Estimates, from a fitted model

ML-estimated thermal conductivity k [W/(m K)]:
SmAgSe2 is 0.85
Ag5 Cs1 S3 is 0.228
Cr2 Mn1 Se4 is 2.90
Fe₀.₆₃Cu₀.₃₇Sc₂S₄ is 2.40
Al1 Ge2 H1 O6 is 5.4
K9PrSe6 is 1.08
La5 O12 Sm3 is 2.11
Zn4In2Sb4Te13 is 0.59
Gd3 S4 is 1.57
As7 Ca5 Cs3 Ni4 is 2.82
Ba₀.₇₂Sr₀.₂₈F₂ is 3.11
P4Pt5 is 18.2
NaCrSi₁.₁₂Ge₀.₈₈O₆ is 4.20
Bi1 K1 Zn1 is 2.11
Er1 Na1 O6 Ti2 is 1.94
Br10 Se7 Te2 Ti3 (space group #2) is 0.64